Machine-learning estimates, not calculations

MgB$_{4}$ (100) with a RuAl (110) overlayer; ML-r2SCAN+rVV10 (remark: this method failed a lab check: work of separation); work of separation: 2.8 J/m²
PtTe(0001)/potassium tetrachloroplatinate (201) interface; ML-r2SCAN+rVV10 (remark: this method failed a lab check: work of separation); work of separation: 0.2 J/m²
RuTe$_{2}$ (111) with a MoSi$_{2}$ (110) overlayer; ML-r2SCAN+rVV10 (remark: this method failed a lab check: work of separation); work of separation: 1.8 J/m²
Fm-3m CoSi2(110) on P63/mmc ZrNi3(0001); ML-r2SCAN+rVV10; work of separation: 4.1 J/m²
Cmcm YSi(111) on P42/mnm NiF2(100); ML-r2SCAN+rVV10 (remark: this method failed a lab check: work of separation); work of separation: 1 J/m²
HgF$_{2}$ (111) with a K$_{2}$Se (111) overlayer; ML-r2SCAN+rVV10; work of separation: 0.7 J/m²
BeSe (110) with an Al$_{6}$Ge$_{5}$ (10$\bar{1}$1) overlayer; ML-r2SCAN+rVV10; work of separation: 0.8 J/m²
CrCl$_{3}$ (0001) with a Sb$_{2}$Te (0001) overlayer; ML-r2SCAN+rVV10 (remark: this method failed a lab check: work of separation); work of separation: 0.2 J/m²